Estimates, from a fitted model

# ML-estimated static dielectric constant; ML-estimated modulus of rigidity [gigapascals]; ML-estimated highest optical phonon frequency [cm^-1]
sodium gallium selenide (NaGaSe₂): 11.9, 14.1, 262
Sr4ErB3O10: 10.5, 41.0, 1335
sodium tantalum oxide (Na₅TaO₅): 9.8, 31.3, 728
gallane (GaH₃) (Cmcm): 6.7, 8.4, 2536
Sr₅Sb₂V₂O₁₅: 11.8, 44.0, 899
MgPdO3: 11.1, 85, 641
potassium hafnium bismuth oxide (KHf₂BiO₆): 51, 76, 778
BaCl₁₀Pd₂Tl₂: 7.7, 8.1, 362
LiZnSbO4: 10.5, 60, 738
FeBrO₃: 9.7, 21.4, 791
silver tantalum niobium sulfide (AgTa₀.₂₁Nb₀.₇₉S₃): 40.2, 34.2, 424
H4Ca0.08Sr0.92C4SO4: 5.6, 12.6, 2871
TmP₂BiO₈: 16.9, 48.5, 1109
magnesium arsenate (Mg₃(AsO₄)₂) (P2₁/c): 6.5, 45.4, 958
ErSiO₃: 10.1, 68, 963
Ca₄ScB₃O₁₀: 10.7, 48.8, 1334
Na₃Ge₂Cl₁₁: 5.6, 6.3, 363
zinc iron oxide (Zn₄Fe₆O₁₃): 14.9, 64, 647
Al0.9In0.1N (F-43m): 9.2, 116, 772
Ba₄AlB₃O₁₀: 10.1, 31.7, 1323
ZnSi0.9In0.1P2: 11.3, 52, 495
Ca2Hf(SiTe4)2: 17.9, 15.1, 396
KDyAs₂H₄O₉: 7.4, 22.0, 2110
Cr₂GeS₄: 19.9, 42.5, 385